These calculated values have been blurred a little, so none is exact.

Estimated most negative segregation energy for O solute in W at 700 K (approximate r2SCAN meta-GGA): about -4.0 eV.
We report the approximate r2SCAN meta-GGA most negative segregation energy for Mo solute in Cu at 750 K as -0.67 eV.
For S solute in Co at 700 K, the most negative segregation energy expected from approximate r2SCAN meta-GGA is -1.9 eV.
Density functional theory with approximate r2SCAN meta-GGA puts the most negative segregation energy for Nb solute in Ni at 900 K at about -1.16 eV.
The most negative segregation energy that approximate r2SCAN meta-GGA assigns to Zn-doped hcp-Co at 400 K is -0.48 eV.
Within approximate r2SCAN meta-GGA, the most negative segregation energy for Y solute in Co at 450 K comes to -2.8 eV.
Estimated most negative segregation energy for O solute in Ti at 700 K (approximate r2SCAN meta-GGA): 0.0 eV.
The approximate r2SCAN meta-GGA number for the most negative segregation energy of Mn in Mo at 800 K is -0.60 eV.
Density functional theory with approximate r2SCAN meta-GGA puts the most negative segregation energy for Mo solute in Cu at 750 K at -0.46 eV.
For Mg solute in Rh at 600 K, the approximate r2SCAN meta-GGA most negative segregation energy is -0.80 eV.
With exchange and correlation described by approximate r2SCAN meta-GGA, the most negative segregation energy for Br solute in Pt at 500 K is about -1.3 eV.
[approximate r2SCAN meta-GGA] The most negative segregation energy for Li solute in Pd at 800 K is -0.02 eV.
Within approximate r2SCAN meta-GGA, the most negative segregation energy for O solute in Cu at 600 K comes to -1.13 eV.
Going by approximate r2SCAN meta-GGA, the most negative segregation energy for Mg solute in Ta at 850 K should be about -0.67 eV.
For a system consisting of K solute in Au at 650 K, the approximate r2SCAN meta-GGA most negative segregation energy is -1.29 eV.
We consider Si solute in Ni at 750 K, for which the approximate r2SCAN meta-GGA most negative segregation energy is about -0.6 eV.
Approximate r2SCAN meta-GGA predicts the most negative segregation energy for S solute in Co at 700 K to be about -1.7 eV.
